Estimates for ideal, clean interfaces

With ML-predicted r²SCAN+rVV10, we obtain for tetragonal Ba2ZnN2(001) on a tetragonal AgAlS2(101) substrate a work of separation W_sep of 1.02 J/m^2. With ML-predicted r²SCAN+rVV10, we obtain for C2/c Nb2O5(111) on F-43m BeSe(110) a work of separation W_sep of 0.59 J/m^2. With ML-predicted r²SCAN+rVV10, we obtain for hexagonal Tm(0001) on a body-centered tetragonal In(101) substrate a work of separation W_sep of 2.4 J/m^2. Calculations on cubic YH2(111) on a tetragonal Ba2ZrO4(110) substrate with ML-predicted r²SCAN+rVV10 (remark: this method failed a lab check: work of separation) yield a work of separation W_sep of 0.88 J/m^2.